{"compound": "Pa(101) (I4/mmm)/SnO2(110) (P42/mnm)", "method": "ML-r²SCAN+rVV10 with HSE06 band edges", "remark": "this method failed a lab check", "n-type Schottky barrier height [eV]": -0.7}